# Predictions of a model fitted to DFT for known or invented materials

formula & symmetry & theory & remark & top optical phonon [cm-1] \\
\hline
Bi$_3$LiS$_5$ & P$\bar{1}$, No. 2 & ML-r2SCAN+rVV10 & without LO-TO splitting & 326 \\